Predictions of a model fitted to DFT:

Calculations on non-crystalline Hf–Zr–Y–Si–O–N (19.9 at.% Hf, 9.8 at.% Zr, 4.3 at.% Y, 2.2 at.% Si, 51.1 at.% O and 12.8 at.% N) with ML-r²SCAN+rVV10 (remark: a learned potential made the glass) yield an energy of formation of -3.26 eV/atom. Calculations on amorphous Si51Zn49 oxynitride with 14% N with ML-r²SCAN+rVV10 (remark: a learned potential made the glass) yield an energy of formation of -2.16 eV/atom. Calculations on non-crystalline Zr15Ta12.8La4.1O68.1 with ML-r²SCAN+rVV10 (remark: a learned potential made the glass) yield an energy of formation of -3.44 eV/atom. With ML-r2SCAN, we obtain for a-FeZrSiB (atomic ratio Fe:Zr:Si:B = 72:7:6:15) (remark: a learned potential made the glass) an energy of formation of -0.03 eV/atom.